# Machine-learning estimates

ML-r2SCAN meta-GGA gives orthorhombic Fe10Co13Ge6B3 (Pmmm) an imaginary part of the relative permittivity at 633 nm of 24.0.
ML-r2SCAN meta-GGA predicts that tetragonal V8Cr6Re6IrPt2W (P4/mmm) has an imaginary part of the relative permittivity at 633 nm of 33.9.
ML-r2SCAN meta-GGA gives BaLaGe3 (I-42d) an imaginary part of the relative permittivity at 633 nm of 14.7.
ML-r2SCAN meta-GGA gives tetragonal Mn2FeRu (I-4m2) an imaginary part of the relative permittivity at 633 nm of 31.0.
ML-r2SCAN+rVV10 gives ScGaZn (P4/nmm) an imaginary part of the relative permittivity at 633 nm of 19.1.
ML-r2SCAN meta-GGA predicts that tetragonal Zn2Rh3PtSn4 (P-4m2) has an imaginary part of the relative permittivity at 633 nm of 14.2.
ML-r2SCAN meta-GGA predicts that Fe2AsS3 (P21/c) has an imaginary part of the relative permittivity at 633 nm of 15.3.
ML-r2SCAN meta-GGA gives orthorhombic AuLaGe2 (Pmc21) an imaginary part of the relative permittivity at 633 nm of 21.6.
ML-r2SCAN+rVV10 gives monoclinic BeBiSb (C2) an imaginary part of the relative permittivity at 633 nm of 15.7.
ML-r2SCAN+rVV10 predicts that monoclinic HgSn2Ga2 (C2/m) has an imaginary part of the relative permittivity at 633 nm of 29.4.
ML-r2SCAN meta-GGA predicts that orthorhombic Zr2TaRh3 (Immm) has an imaginary part of the relative permittivity at 633 nm of 23.8.
ML-r2SCAN meta-GGA predicts that Pd2InGa (Pmmn) has an imaginary part of the relative permittivity at 633 nm of 14.0.
ML-r2SCAN meta-GGA predicts that orthorhombic BaLaSi4 (Pmn21) has an imaginary part of the relative permittivity at 633 nm of 13.6.
ML-r2SCAN meta-GGA gives tetragonal Mo3Si4 (I4/mmm) an imaginary part of the relative permittivity at 633 nm of 15.6.
ML-r2SCAN meta-GGA gives tetragonal La2MgPd5 (I4mm) an imaginary part of the relative permittivity at 633 nm of 14.3.
ML-r2SCAN meta-GGA predicts that tetragonal PtMo4Si (I41/amd) has an imaginary part of the relative permittivity at 633 nm of 33.8.
ML-r2SCAN meta-GGA gives SrNi2SnGe (P21/m) an imaginary part of the relative permittivity at 633 nm of 12.0.
ML-r2SCAN+rVV10 predicts that tetragonal Sr3Cd9Sn4O4 (I4/mcm) has an imaginary part of the relative permittivity at 633 nm of 20.0.
ML-r2SCAN meta-GGA gives tetragonal MgRuP (I4mm) an imaginary part of the relative permittivity at 633 nm of 14.2.
ML-r2SCAN meta-GGA predicts that hexagonal HfBaSn (P-62m) has an imaginary part of the relative permittivity at 633 nm of 15.6.
ML-r2SCAN+rVV10 gives SrPdBi2 (C2/m) an imaginary part of the relative permittivity at 633 nm of 11.6.
ML-r2SCAN+rVV10 gives tetragonal LaBBi2 (P4/mmm) an imaginary part of the relative permittivity at 633 nm of 18.9.
ML-r2SCAN meta-GGA gives tetragonal AuRuGa2 (P4/mmm) an imaginary part of the relative permittivity at 633 nm of 16.6.
ML-r2SCAN meta-GGA predicts that tetragonal SrTi4Sn3 (P4/mmm) has an imaginary part of the relative permittivity at 633 nm of 17.8.
ML-r2SCAN meta-GGA predicts that orthorhombic Mg3Sn11 (Immm) has an imaginary part of the relative permittivity at 633 nm of 28.5.
ML-r2SCAN meta-GGA gives tetragonal Nb5Au4Pd (P4/mmm) an imaginary part of the relative permittivity at 633 nm of 18.9.
ML-r2SCAN meta-GGA predicts that tetragonal La4Zn3Be (P4/mmm) has an imaginary part of the relative permittivity at 633 nm of 21.6.
ML-r2SCAN meta-GGA gives tetragonal TeAsP2Se2 (P4/mmm) an imaginary part of the relative permittivity at 633 nm of 18.5.
ML-r2SCAN meta-GGA gives orthorhombic Ag7Zn5Ir (Imm2) an imaginary part of the relative permittivity at 633 nm of 18.6.
ML-r2SCAN meta-GGA gives hexagonal CrSc6Ni (P-6m2) an imaginary part of the relative permittivity at 633 nm of 16.9.
ML-r2SCAN meta-GGA predicts that tetragonal Ni6AsTe2 (I4mm) has an imaginary part of the relative permittivity at 633 nm of 13.9.
ML-r2SCAN meta-GGA gives trigonal CuGaSi2 (P3m1) an imaginary part of the relative permittivity at 633 nm of 16.6.